Neural-network predictions for materials that may not exist

1. SrCaBr2F2 in No. 225, Va_F^{0} center, F-rich: ML-r2SCAN defect formation energy 7.13 eV
2. Ca4Fe6O12Te in No. 217, Va_Fe^{0} center, Fe-rich: ML-r2SCAN defect formation energy 5.73 eV
3. Li18SrCd2Hf6Zr6N24 in C2/m, neutral N vacancy, N-rich: ML-r2SCAN defect formation energy 3.26 eV
4. Hf3Ti in No. 194, Va_Ti^{0} center, Ti-rich: ML-r2SCAN defect formation energy 2.42 eV